Approximate values: calculated results with some random noise added.

In this work, the metastable (2−/−) defect level below the bottom of the conduction band for the B_{Si}–P_{Si} pair in quartz (SiO₂) (P3₂21) (remark: the host may rearrange around B_Si–P_Si(-2)) at the approximate HSE06 hybrid DFT level is 1.64 eV.
Method: approximate HSE06 hybrid DFT; property: metastable (6+/7+) defect level below the bottom of the conduction band; structure: the S_{O}–Si_{Ga} pair in β-Ga₂O₃ (remark: S_O–Si_Ga(+7) may not be converged; the host may rearrange around S_O–Si_Ga(+7)); value: 3.36 eV.
For N on O's site next to N on O's site in β-Ga2O3 (C2/m), the metastable (2−/−) defect level below the bottom of the conduction band at the approximate HSE06 hybrid DFT level of theory is about 0.9 eV.
Q: What is the approximate HSE06 hybrid DFT metastable (2+/3+) defect level below the bottom of the conduction band for S on O's site next to Sn on Ga's site in beta-Ga2O3 (C2/m)? A: about 2.49 eV.
The metastable (+/2+) defect level below the bottom of the conduction band for the F_{C}–Ga_{Si} pair in 4H-SiC, according to approximate HSE06 hybrid DFT, is about 1.74 eV.
For the N_{O}–Y_{Hf} pair in polar orthorhombic HfO₂ (Pca2₁), the metastable (−/0) defect level below the bottom of the conduction band expected from approximate HSE06 hybrid DFT is about 4.38 eV.
